Within ML-r²SCAN+rVV10, a 1T-TaS₂ contact to PtS₂ monolayer is found to have an ideal work of separation (unrelaxed) of 0.3 J/m². a film of CuZn(110) on Cu₂O(111) (cuprite structure) was studied in ML-r²SCAN+rVV10 (remark: this method failed a lab check), where its interface separation energy equals 1.9 J/m². In0.8125Al0.0625Ga0.125P/In0.625Al0.25Ga0.125As0.5P0.5 on InP(110) was studied in ML-HSE06 with spin–orbit coupling (remark: this method failed a lab check), where its electron barrier from In₀.₈₁₂₅Al₀.₀₆₂₅Ga₀.₁₂₅P into In₀.₆₂₅Al₀.₂₅Ga₀.₁₂₅As₀.₅P₀.₅ equals 0.0 eV. Pt₂MnY (space group P4₁2₁2) was studied in ML-DFT (r2SCAN), where its average linear thermal expansion coefficient at room temperature equals 10 ppm/K. Li on InAlAs₂(110) was studied in ML-DFT (r2SCAN), where its γ_int equals -2.9 J/m². Within ML-DFT (r2SCAN), Mo₉Cd₂Ba₃O₃₂ (space group P2₁/c) is found to have a clamped-ion dielectric permittivity ε(∞) of 3.7. CrSnO₄B (space group Pnma) was studied in ML-r²SCAN+U and HSE06, where its total (electronic + ionic) dielectric constant equals 10. InAs0.3125P0.6875/InAs0.5625P0.4375 on In0.75Al0.25P(001) was studied in ML-HSE06 with spin–orbit coupling (remark: this method failed a lab check), where its hole barrier from InAs₀.₃₁₂₅P₀.₆₈₇₅ into InAs₀.₅₆₂₅P₀.₄₃₇₅ equals -0.2 eV. Within ML-r²SCAN with HSE06 band edges, the selenium self-interstitial in CdMgTeSe (space group R3m) (at the allowed chemical potentials that minimize its formation energy) (remark: further charges may be stable) is found to have a defect formation enthalpy with the Fermi energy at midgap of 1.9 eV. Within ML-r²SCAN+rVV10, monolayer BiOCl on Fe(100) is found to have an ideal work of separation (unrelaxed) of 0.6 J/m². Within an ML model of the study of a defect (r²SCAN+rVV10, against HSE06's band edges), the potassium self-interstitial in LiNa₄KAsP (space group P1̄) (remark: further charges may be stable) is found to have an energy of formation of the defect with the Fermi energy at the gap centre, in the growth limit that favours it of 0.7 eV. MgEr on GaP(100) was studied in ML-DFT (r2SCAN), where its γ_int equals -1.7 J/m². Al₂Mn₂₂Th₃Ge₂₂ (space group I4mm) was studied in ML-DFT (r2SCAN), where its elastic shear modulus equals 69 GPa. The (112) surface plane of Sc₅Ge₃N (space group I4/mcm) was studied in ML-r²SCAN+rVV10, where its surface energy γ equals 1.6 J/m². Within ML-r²SCAN+rVV10 with HSE06 band edges, a fluorine substitutional on selenium in GaAgP₂Se₆ (space group P3̄1c) (at the allowed chemical potentials that minimize its formation energy) (remark: further charges may be stable) is found to have a defect formation enthalpy with the Fermi energy at midgap of 1.0 eV. Within ML-DFT (r2SCAN), Ti5Si3 on AlAs(001) is found to have a γ_int of 0.8 J/m². Within ML-DFT (r2SCAN), Cu₂Ir₃Sn (space group P4/mmm) is found to have a compression modulus of 236 GPa. SnGaCuTe₄ (space group I4̄) was studied in ML-GW (G0W0 from r²SCAN), where its predicted energy gap equals 0.8 eV. Within ML-DFT (r2SCAN), TiNbTa₃ (space group C2/m) is found to have a predicted energy gap of 0.0 eV. Within ML-hybrid DFT (HSE06), amorphous Sb31Si10Se48Te11 (remark: a learned potential made the glass) is found to have a predicted electronic gap not counting tail states of 2.0 eV. Sb on InGaAs2(110) was studied in ML-DFT (r2SCAN), where its γ_int equals 0.5 J/m². MoYSr₂O₆ (space group C2/m) was studied in ML-r²SCAN+U, where its heat of formation equals -3.1 eV atom⁻¹. Within ML-DFT (r2SCAN), VCu₃S₄ (space group P4̄3m) is found to have a predicted energy gap of 1.2 eV. Within ML-DFT (r2SCAN), the (100) surface plane of Zn₃Mg₃Na₂Br₁₂ (space group I4̄2m) is found to have a surface energy γ of 0.1 J/m². amorphous SiO₂/HfO₂ with a mixed-oxide dipole layer (75% Ba, 25% Mo) was studied in ML-DFT (r2SCAN) (remark: a learned potential made the glass; this method failed a lab check; the HfO2 is largely crystalline), where its gate threshold voltage shift equals -1.15 V. Within ML-DFT (r2SCAN), amorphous Fe₅₇Cr₁₅B₂₈ (at.%) (remark: a learned potential made the glass; the modulus is about 15% above a fully relaxed glass's) is found to have a Young's modulus (Y) of 190 GPa. cubic HfW₂(110) on a rhombohedral Ba₂BiSbO₆(011̄2) substrate, coincidence cell 3 was studied in ML-r²SCAN+rVV10 with HSE06 band edges (remark: this method failed a lab check), where its n-SBH equals 0.8 eV. Within ML-DFT (r2SCAN), the (11-1) surface of Sr3Ca2Pt2 (space group C2/c) is found to have a work function of 2.6 eV. Within ML-r²SCAN+rVV10, the (110) surface plane of Ga₃Hg₄Ge₂P₃Se₄ (space group P222₁) is found to have an E_vac − E_VBM of 5.3 eV. Within an ML model of a dielectric-dependent hybrid with spin–orbit coupling, a La₀.₅Bi₀.₅Al₀.₇₅Sc₀.₂₅O₃/KNbₓSb₁₋ₓO₃ (x = 0.5) heterostructure on Ca₀.₅Pb₀.₅Zr₀.₅Ge₀.₅O₃(001) (remark: this method failed a lab check) is found to have a hole barrier from La₀.₅Bi₀.₅Al₀.₇₅Sc₀.₂₅O₃ into KNb₀.₅Sb₀.₅O₃ of 0.7 eV. Within ML-DFT (r2SCAN), La₄O₄Se₂S (space group Amm2) is found to have a predicted energy gap of 1.9 eV. Within ML-DFT (r2SCAN), amorphous Si46Al37La17 oxide (remark: a learned potential made the glass) is found to have a ΔE_f of -3.1 eV atom⁻¹.